Surrogate-model predictions

At the ML-r2SCAN+rVV10 level, the Fm-3m VN(100)/Pmna PdP2O6(010) interface (remark: this method failed a lab check: work of separation) shows a work of interfacial separation of 1.34 J m⁻².
According to ML-r2SCAN+rVV10, the Fd-3m HfW2(100)/I4_1/a CaMoO4(001) interface (remark: this method failed a lab check: work of separation) has a work of interfacial separation of 2.85 J m⁻².
At the ML-r2SCAN+rVV10 level, Fm-3m NaI(100) on P213 RuSi(110) shows a work of interfacial separation of 0.43 J m⁻².
According to ML-r2SCAN+rVV10, the P-62m TaN(10-10)/P6/mmm LaZn5(10-10) interface has a work of interfacial separation of 3.71 J m⁻².